# Values estimated by a neural network

With ML-r²SCAN with HSE06 band edges, we obtain for a S interstitial (S_i) in BiCuMgS3 [P21/m, No. 11] (remark: further charges may be stable) a (+/0) level relative to the valence band maximum of 0.31 eV. With ML-DD-RSH-CAM, we obtain for a Bi-on-Ca antisite (BiCa) in Bi2Ca2O5 [P-1, No. 2] (remark: further charges may be stable) a (+/0) level relative to the valence band maximum of 3.71 eV. Calculations on F on Te's site in Mg3Te2Se [Cc] with ML-r²SCAN+rVV10 with HSE06 band edges (remark: further charges may be stable) yield a (+/0) level relative to the valence band maximum of 2.41 eV. With ML-r²SCAN with HSE06 band edges, we obtain for an Al interstitial (Al_i) in zinc blende AlN (remark: further charges may be stable) a (+/0) level relative to the valence band maximum of 4.49 eV. Calculations on interstitial H in Bi2AsS2 [C2/m] with ML-HSE06 (remark: further charges may be stable) yield a (+/0) level relative to the valence band maximum of 0.64 eV. Calculations on a Sb atom occupying a Sn lattice site (SbSn) in PtRuSn2Ta2 [I-42d, No. 122] with ML-HSE06 (remark: further charges may be stable) yield a (+/0) level relative to the valence band maximum of 1.38 eV. With ML-HSE06, we obtain for Ba on Ag's site in Ba2YAg5S6 [C2/m] (remark: further charges may be stable) a (+/0) level relative to the valence band maximum of 2.18 eV. With ML-r²SCAN with HSE06 band edges, we obtain for Al on Be's site in Ag2BeSiSSe3 [Cm] (remark: further charges may be stable) a (+/0) level relative to the valence band maximum of 1.94 eV. With ML-r²SCAN with HSE06 band edges, we obtain for a F atom occupying a Cs lattice site (FCs) in Cs2Ge4Mg [F-43m, No. 216] (remark: further charges may be stable) a (+/0) level relative to the valence band maximum of 0.33 eV. Calculations on a W atom occupying a vanadium lattice site (W_V) in ErLuO8V2 [P-1, No. 2] with ML-r²SCAN with HSE06 band edges (remark: further charges may be stable; 4f levels left out) yield a (+/0) level relative to the valence band maximum of 3.60 eV. Calculations on a Te-on-Al antisite (TeAl) in Ag2Al2SeTe3 [P1, No. 1] with ML-HSE06 (remark: further charges may be stable) yield a (+/0) level relative to the valence band maximum of 0.61 eV. Calculations on W on N's site in SrMg2N2 [P-3m1] with ML-r²SCAN with HSE06 band edges (remark: further charges may be stable) yield a (+/0) level relative to the valence band maximum of 2.14 eV. With ML-r²SCAN with HSE06 band edges, we obtain for C on O's site in Li2W2O7 [P-1] (remark: further charges may be stable) a (+/0) level relative to the valence band maximum of 3.33 eV. Calculations on a Gd atom occupying a Zr lattice site (GdZr) in S2Zr [C2221, No. 20] with ML-HSE06 (remark: further charges may be stable; 4f levels left out) yield a (+/0) level relative to the valence band maximum of 0.09 eV. Calculations on Ga on Ge's site in Ge [P3121] with ML-r²SCAN+rVV10 with HSE06 band edges (remark: further charges may be stable) yield a (+/0) level relative to the valence band maximum of 0.01 eV. With ML-DD-RSH-CAM, we obtain for O vacancy in C6H7IO3 [P21] (remark: further charges may be stable) a (+/0) level relative to the valence band maximum of 1.30 eV. With ML-DD-RSH-CAM, we obtain for interstitial H (H_i) in Ca4S3Te [R3m, No. 160] (remark: further charges may be stable) a (+/0) level relative to the valence band maximum of 1.89 eV. With ML-DD-RSH-CAM, we obtain for a vacant O site (VO) in AlO3Y [R-3c, No. 167] (remark: further charges may be stable) a (+/0) level relative to the valence band maximum of 4.99 eV. With ML-DD-RSH-CAM, we obtain for a vacant F site (VF) in As2BrF17Sr [Cmc21, No. 36] (remark: further charges may be stable) a (+/0) level relative to the valence band maximum of 4.86 eV. With ML-HSE06, we obtain for interstitial Pd (Pd_i) in Mg2Si [Fm-3m, No. 225] (remark: further charges may be stable) a (+/0) level relative to the valence band maximum of 0.33 eV. With ML-r²SCAN with HSE06 band edges, we obtain for a S interstitial (S_i) in Ca5S4Te [P-3m1, No. 164] (remark: further charges may be stable) a (+/0) level relative to the valence band maximum of 0.01 eV. Calculations on a vacant F site (VF) in C8F12PtS4 [P21/c, No. 14] with ML-HSE06 (remark: further charges may be stable) yield a (+/0) level relative to the valence band maximum of 0.19 eV. Calculations on a thulium atom occupying a silver lattice site in Ag<sub>2</sub>GaAlTe<sub>4</sub> [I-4] with ML-HSE06 (remark: further charges may be stable; 4f levels left out) yield a (+/0) level relative to the valence band maximum of 1.38 eV. Calculations on a N atom occupying an O lattice site (NO) in AgBi3O10P2 [P1, No. 1] with ML-r²SCAN with HSE06 band edges (remark: further charges may be stable) yield a (+/0) level relative to the valence band maximum of 0.30 eV.